A fitted model's guesses for real and hypothetical materials

Crystal & Space group & Theory & Result \\
\hline
STe2 & R3m, No. 160 & ML-r²SCAN and r²SCAN+rVV10 & εs 98 \\
Mn22H8F14Te2O4 & P-1 & ML-r²SCAN+rVV10 & ΔHf -1.57 eV/atom \\